These calculated values have been blurred a little, so none is exact

o-HfO2 (space group Pca21), N on O's site next to Si on Hf's site; approximate HSE06; binding energy (positive if they attract) (N_O(+1) + Si_Hf(0) → N_O–Si_Hf(+1)) 1.42 eV